Compound & Space group & Theory & Bulk modulus [GPa] \\
\hline
YBa2SrSe4 & P2/m & ML-r2SCAN+rVV10 & 52 \\
calcium hydroxide & C2/c & ML-r²SCAN & 53 \\